Surrogate-model predictions

SiC (P63mc), Cr migration by the vacancy mechanism, 4H, on C's site, paired with a vacancy of C, charge +1 by ML-r2SCAN → migration barrier 4.93 eV